- Cu with O in solid solution (700 K): ML-DFT-r2SCAN free energy change per solute atom on segregation from the bulk to grain boundaries -0.82 eV
- orthorhombic SrZnO2(001) grown on rhombohedral CaGa2As2(10-14): ML-r2SCAN+rVV10 with HSE06 band edges Ev(SrZnO2) - Ev(CaGa2As2) -3.93 eV
- ZnRe3N6(10-12) surface in P6_3/mcm, No. 193: ML-DFT-PBEsol work function 5.70 eV
- TaV3SiTe4(010) surface in Ama2, No. 40: ML-DFT-r2SCAN surface formation energy 0.03 J m-2
- Cu8CoMn7O16 in P-1, No. 2, neutral vacant O site, O-rich growth conditions: ML-r2SCAN+U formation enthalpy 3.46 eV
- TiGa3/SiGe(110): ML-r2SCAN with HSE06 band edges (remark: this method failed a lab check) n-type barrier height 0.63 eV
- La2FeZnC in P4/mmm, No. 123, interstitial C diffusion, path: the easiest: ML-r2SCAN on a learned potential's paths migration barrier Em 1.02 eV
- BaCeBr6 in I422, No. 97: ML-DFT-HSE06 predicted band gap 2.20 eV
- Zr3Au/AlGaN2(10-10): ML-DFT-r2SCAN interfacial energy -0.50 J m-2
- Cu2HfTe2Se in C2/m, No. 12, H at an interstitial site: ML-r2SCAN with HSE06 band edges (remark: further charges may be stable) transition level ε(−/0) measured from the VBM 0.31 eV
- CsCaCl3(0001) surface in R-3m, No. 166: ML-RPBE energy of adsorption of COOH (GGA-RPBE) 1.36 eV
- amorphous As21Ga16S55Se8: ML-r2SCAN+D3 (remark: a learned potential made the glass) formation energy per atom (ΔEf) -0.27 eV atom⁻¹
- MgV4O10(100) surface in P2_1, No. 4: ML-r2SCAN+U+rVV10 valence band maximum below the vacuum level 6.71 eV
- Sr2Zr4ZnSb3 in P-4m2, No. 115: ML-DFT-r2SCAN modulus of rigidity 34.3 GPa
- La8Sn3BiON2F(101) surface in P2_1, No. 4: ML-DFT-r2SCAN r²SCAN ΔE_ads(H) -0.88 eV
- a-Al0.44Si0.44La0.12OxNy (N/(N+O) = 0.36): ML-DFT-r2SCAN (remark: a learned potential made the glass) formation energy per atom (ΔEf) -2.39 eV atom⁻¹
- amorphous Ga19Ge11Se61Te9: an ML model of a learned potential mass density 4.46 g/cm3
- MnSiSe4 in P2/m: ML-r2SCAN+rVV10 ΔEf -0.50 eV atom⁻¹
- LiMnGe2O6 in C2/c, No. 15: ML-r2SCAN+U hole effective mass 5.0 m_0
- CsInHf7O16 in C2/m, No. 12: ML-DD-RSH-CAM with spin-orbit coupling predicted band gap 6.91 eV
- Hf2TaSbCl2O8 in C2/m, No. 12: ML-DFT-HSE06 predicted band gap 4.15 eV
- 1L-BiOBr in contact with Pt(110): ML-r2SCAN+rVV10 Wad (unrelaxed) 0.72 J m-2
- antifluorite Ca2Ge(111) surface, from the bulk band edges: ML-DFT-HSE06 valence band maximum below the vacuum level 2.89 eV
- amorphous Si74Mg18Sc8 oxynitride with 36% N: ML-DFT-r2SCAN (remark: a learned potential made the glass) predicted band gap including tail states 3.18 eV
- a-Ba0.49Si0.27Ge0.24O1.51: ML-DFT-r2SCAN (remark: a learned potential made the glass) zero-frequency dielectric constant 11.1
- Na4CaSi2Se6 in C2, Se vacancy, in the growth that favours it most: ML-r2SCAN with HSE06 band edges (remark: further charges may be stable) E_form (EF at midgap) 1.46 eV
- Cr3Mn3N in Fd-3m, (210) surface: ML-DFT-PBEsol surface formation energy 3.18 J m-2
- cubic RuTe2(100) grown on hexagonal AlN(10-10): ML-r2SCAN+rVV10 with HSE06 band edges Ev(RuTe2) - Ev(AlN) 1.32 eV
- Be2SiS2I4 in Ibam, No. 72: ML-DFT-r2SCAN bulk modulus B0 8.0 GPa
- GdO(NO3) in Aem2, No. 39: ML-DFT-HSE06 high-frequency dielectric constant ε∞ 2.95
- YPdPt4Al2(103) surface in I4/mmm, No. 139: ML-DFT-r2SCAN surface formation energy 1.72 J m-2
- Ca12Ga5Cu2Pt5 in C2/m, No. 12: ML-DFT-r2SCAN predicted band gap 0.00 eV